Surrogate-model predictions

We ran ML-estimated DFT (r2SCAN) on Zr migration by the vacancy mechanism in CoSi2 [Fm-3m] (fluorite-type, on Si's site, paired with a vacancy of Si) and found that its migration barrier is 2.11 eV.
We ran ML-estimated hybrid DFT (HSE06) on the F_O-S_O associate in bixbyite In2O3 (remark: shallow levels aren't counted) and found that its trap level E_t − E_v (5+/7+) is 0.46 eV.
We ran estimated hybrid DFT (HSE06) on the K_Al-Te_As associate in zinc-blende AlAs and found that its pair binding energy (K_Al²⁻ + Te_As⁺ -> (K_Al-Te_As)⁻, energy cost of separating the pair) is 1.02 eV.
We ran surrogate hybrid DFT (HSE06) on the Y_Al-Co_i associate in wurtzite AlN and found that its pair binding energy (Y_Al⁰ + Co_i²⁺ -> (Y_Al-Co_i)²⁺, energy cost of separating the pair) is 0.27 eV.
When the N_S-Fe_i associate in tungstenite (WS2) [P63/mmc] is calculated with ML-predicted hybrid DFT (HSE06) (remark: shallow levels aren't counted), the trap level E_t − E_v (0/+) is 1.01 eV.
We ran ML-hybrid DFT (HSE06) on the Be_Cu-W_Cu associate in Cu2 O1 [Pn-3m] (remark: shallow levels aren't counted) and found that its trap level E_t − E_v (0/+) is 1.29 eV.
We ran ML-predicted hybrid DFT (HSE06) on the Nb_Hf-Ti_Hf associate in baddeleyite-type HfO2 (remark: shallow levels aren't counted) and found that its trap level E_t − E_v (0/+) is 3.48 eV.
We ran ML-hybrid DFT (HSE06) on Be on Al's site next to Be on Al's site in alpha-Al2O3 [R-3c] (remark: shallow levels aren't counted) and found that its trap level E_t − E_v (0/+) is 1 eV.
When interstitial Cu next to interstitial H in zinc-blende InP [F-43m] is calculated with ML-hybrid DFT (HSE06), the pair binding energy (E_F at the CBM, energy cost of separating the pair) is 0.88 eV.
When silicon-vacancy-assisted migration of silicon-site iodine in C54 TiSi2 is calculated with ML-estimated DFT (r2SCAN), the migration barrier is 1.33 eV.
We ran ML-predicted hybrid DFT (HSE06) on the Pd_Ge-F_i associate in diamond-cubic Ge (remark: shallow levels aren't counted) and found that its trap level E_t − E_v (2-/-) is 0.72 eV.
We ran ML-estimated DFT (r2SCAN) on C migration by the vacancy mechanism in HfSiO4 [I41/amd] (zircon-type, on O's site, paired with a vacancy of O, charge +2) and found that its migration barrier is 2.41 eV.
When the N_O-Ni_i associate in monoclinic ZrO2 is calculated with ML-estimated hybrid DFT (HSE06), the pair binding energy (N_O⁴⁺ + Ni_i³⁺ -> (N_O-Ni_i)⁷⁺, energy cost of separating the pair) is -1.38 eV.
When the complex formed by substitutional indium on the silicon site and substitutional vanadium on the silicon site in 4H-SiC is calculated with surrogate hybrid DFT (HSE06), the pair binding energy (E_F at the CBM, energy cost of separating the pair) is -0.42 eV.
When the Be_Si-Sn_Si associate in alpha-quartz SiO2 is calculated with surrogate hybrid DFT (HSE06), the pair binding energy (Be_Si⁻ + Sn_Si⁰ -> (Be_Si-Sn_Si)⁻, energy cost of separating the pair) is 0.4 eV.
When the Cr_Si-Mg_Si associate in diamond cubic Si [Fd-3m] is calculated with surrogate hybrid DFT (HSE06), the pair binding energy (Cr_Si⁺ + Mg_Si⁻ -> (Cr_Si-Mg_Si)⁰, energy cost of separating the pair) is 1.93 eV.
When boron-vacancy-assisted migration of boron-site zirconium in zinc-blende BAs (q = +1) is calculated with estimated hybrid DFT (HSE06), the migration barrier is 4.3 eV.
When the C_Ga-Hf_Ga associate in CuAu-I ordered In0.5Ga0.5As [P-4m2] (an ordered alloy) is calculated with ML-hybrid DFT (HSE06), the pair binding energy (C_Ga⁺ + Hf_Ga⁺ + 2 e⁻ -> (C_Ga-Hf_Ga)⁰, energy cost of separating the pair) is -0.03 eV.
When the Cu_Ga-N_O associate in β-Ga2O3 [C2/m] is calculated with ML-predicted hybrid DFT (HSE06), the pair binding energy (neutral defects, energy cost of separating the pair) is 0.99 eV.
When interstitial palladium diffusion in wurtzite GaN (q = +3) is calculated with ML-DFT (r2SCAN), the migration barrier is 1.16 eV.
We ran ML-estimated hybrid DFT (HSE06) on the Ca_Zn-Co_i associate in Te1 Zn1 [F-43m] and found that its pair binding energy (Ca_Zn⁰ + Co_i⁻ -> (Ca_Zn-Co_i)⁻, energy cost of separating the pair) is 0.15 eV.
When the Hf_La-Y_Al associate in rhombohedral LaAlO3 [R-3c] is calculated with surrogate hybrid DFT (HSE06) (remark: shallow levels aren't counted), the trap level E_t − E_v (+/2+) is 0.24 eV.
When Nb on Zn's site next to Sr on Zn's site in zinc-blende ZnS [F-43m] is calculated with surrogate hybrid DFT (HSE06), the pair binding energy (Nb_Zn⁺ + Sr_Zn⁰ -> (Nb_Zn-Sr_Zn)⁺, energy cost of separating the pair) is 0.11 eV.
We ran ML-predicted hybrid DFT (HSE06) on In on Zn's site next to interstitial F in wurtzite ZnO [P63mc] and found that its pair binding energy (In_Zn⁺ + F_i⁰ -> (In_Zn-F_i)⁺, energy cost of separating the pair) is 0.14 eV.
When the Sn_La-Sr_La associate in hexagonal La2O3 [P-3m1] is calculated with estimated hybrid DFT (HSE06) (remark: shallow levels aren't counted), the trap level E_t − E_v (0/+) is 0.63 eV.
We ran surrogate hybrid DFT (HSE06) on the Se_N-V_N associate in beta-Si3N4 [P63/m] and found that its pair binding energy (E_F at the CBM, energy cost of separating the pair) is 1.01 eV.
When the Ca_Hf-Cu_i associate in ordered Hf0.5Zr0.5O2 [Pc] (an ordered alloy) is calculated with ML-estimated hybrid DFT (HSE06) (remark: shallow levels aren't counted), the trap level E_t − E_v (-/0) is 2.76 eV.
We ran ML-predicted DFT (r2SCAN) on interstitial germanium diffusion in zircon-type ZrSiO4 (q = +2) and found that its migration barrier is 0.71 eV.
We ran ML-hybrid DFT (HSE06) on the Na_Ga-S_As associate in zinc-blende GaAs [F-43m] (remark: shallow levels aren't counted) and found that its trap depth E_c − E_t (-/0) is 1.28 eV.
When the Sn_B-Y_B associate in zinc-blende BN is calculated with ML-hybrid DFT (HSE06), the pair binding energy (neutral defects, energy cost of separating the pair) is 0.29 eV.
We ran ML-predicted hybrid DFT (HSE06) on C on O's site next to Cd on Ge's site in alpha-quartz GeO2 [P3121] and found that its pair binding energy (C_O⁰ + Cd_Ge⁻ -> (C_O-Cd_Ge)⁻, energy cost of separating the pair) is 2.18 eV.